Output of a DFT surrogate (not calculations):

Calculations on HgSc8Cr8F48 [F-43m] with ML-r2SCAN+U shifted to the HSE06 gap yield a birefringence at 589 nm of 0.0059.
Calculations on SrGaHO2 [Pmn21] with ML-r2SCAN shifted to the HSE06 gap yield a birefringence at 589 nm of 0.040.